# Neural-network predictions

Task: estimate the ML-r²SCAN result for orthorhombic LiTmSiS$_4$ (space group No. 62).
Answer: Debye temperature of the mean phonon frequency 464 K

Task: estimate the ML-r²SCAN+U result for orthorhombic nickel iron tantalum oxide NiFeTa$_4$O$_{12}$ (space group No. 65).
Answer: Debye temperature of the mean phonon frequency 694 K

Q: What does ML-r²SCAN give for orthorhombic Sc$_5$Nb$_4$GaSbTe$_5$ (space group No. 65)?
A: The Debye temperature of the mean phonon frequency is 298 K.

Task: estimate the ML-r²SCAN+U result for AlAs2O6 (space group P-31m).
Answer: Debye temperature of the mean phonon frequency 850 K

Q: What does ML-r²SCAN+rVV10 give for orthorhombic ZrGeSeS$_3$ (space group No. 31)?
A: The Debye temperature of the mean phonon frequency is 402 K.

Q: What does ML-r²SCAN+U give for SmFeO3 (space group Pnma)?
A: The Debye temperature of the mean phonon frequency is 622 K.

Task: estimate the ML-r²SCAN result for V6Si5 (space group Ibam).
Answer: Debye temperature of the mean phonon frequency 557 K

Task: estimate the ML-r²SCAN result for orthorhombic Ta-Mn-Ni compound TaMnNi (space group No. 62).
Answer: Debye temperature of the mean phonon frequency 347 K

Task: estimate the ML-r²SCAN+rVV10 result for K2CdSnSe2S2 (space group Fmm2).
Answer: Debye temperature of the mean phonon frequency 277 K

Q: What does ML-r²SCAN give for K4Sr2Fe3Si4BrO16 (space group P-43n)?
A: The Debye temperature of the mean phonon frequency is 731 K.

Task: estimate the ML-r²SCAN result for monoclinic Er(OH)Se (space group No. 14).
Answer: Debye temperature of the mean phonon frequency 1057 K

Task: estimate the ML-r²SCAN result for rhombohedral iron magnesium zirconium oxide Fe$_2$MgZrO$_6$ (space group No. 146).
Answer: Debye temperature of the mean phonon frequency 697 K

Q: What does ML-r²SCAN+rVV10 give for olivine-type sodium tetrachlorozincate?
A: The Debye temperature of the mean phonon frequency is 297 K.

Task: estimate the ML-r²SCAN+U result for orthorhombic cobalt hafnium sulfide Co$_3$HfS$_8$ (space group No. 71).
Answer: Debye temperature of the mean phonon frequency 476 K

Task: estimate the ML-r²SCAN+rVV10 result for SrCl2 (space group Pnnm).
Answer: Debye temperature of the mean phonon frequency 257 K

Q: What does ML-r²SCAN+U+rVV10 give for cubic rubidium lithium iron chloride Rb$_2$LiFeCl$_6$ (space group No. 225)?
A: The Debye temperature of the mean phonon frequency is 280 K.